Surrogate-model predictions

compound; symmetry; system; theory; pair binding energy (isolated defects minus complex) for Fermi energy at the valence band edge [eV]
CuAu-I ordered InGaAs2; P-4m2; In on Ga's site next to Sc on In's site, an ordered alloy; ML-predicted hybrid DFT (HSE06); -0.01